Rough figures, taken from calculations and perturbed at random

At the approximate HSE06 hybrid DFT level, the complex formed by a substitutional Mg impurity at the In site and an In-site vacancy in bixbyite diindium trioxide (remark: the host may rearrange around Mg_In–v_In(+1); the host may rearrange around v_In(+1)) shows a binding energy Eb (energy released on pairing) for (Mg_In–V_In)⁺ formed from Mg_In⁰ + V_In⁺ of 1.19 eV. At the approximate HSE06 hybrid DFT level, Mg on Hf's site next to Mg on Hf's site in monoclinic HfO2 (space group P21/c) (remark: Mg_Hf–Mg_Hf(-4) may not be converged) shows a binding energy Eb (energy released on pairing) for EF = Ev + Eg/2 of -0.75 eV.